Compound, Symmetry, Case, Functional, Remark, Result
Cu2ZnSnTe3S, #8, -, ML-r2SCANh, without LO-TO splitting, highest zone-center phonon 292 cm⁻¹
Ni2Rh4Sr2B, #139, "Ni–Rh exchange defect, charge: 0", ML-r2SCAN meta-GGA, -, energy to exchange two nearby atoms 0.0 eV
SiO2 (silicon dioxide), #230, "Si_i center, in the growth that favours it most", ML-r2SCAN with HSE06 band edges, further charges may be stable, formation energy with Fermi level in mid gap 5.1 eV
CsYVCl6, P312, (0001) surface, an ML model of the study of adsorption in HSE06 (starting from r2SCAN's structures), -, adsorption energy of H by HSE06 1.2 eV
cubic RbHgF3(100) deposited on yellow TlI(010), -, -, ML-r2SCAN+rVV10, this method failed a lab check, work of separation 0.8 J/m²
monolayer BiOBr on Pd(110), -, -, ML-r2SCAN+rVV10, -, unrelaxed work of separation 0.8 J/m²
TiSn4Sb5, #123, -, ML-r2SCAN meta-GGA, -, plasma frequency 6.0 eV
Co2NiIr3(0001) surface, #189, -, ML-r2SCAN meta-GGA, -, surface energy 2.2 J/m²
NbOsB, #55, -, ML-r2SCAN meta-GGA, -, plasma frequency 2.8 eV
Ti2TaIr3, #51, -, ML-r2SCAN meta-GGA, -, shear modulus 99 GPa
InSn2I5(100) surface, #140, -, ML-r2SCAN+rVV10, -, ionization energy 5.9 eV
La3CoSiS7, #9, -, ML-r2SCAN+rVV10, -, shear modulus 31 GPa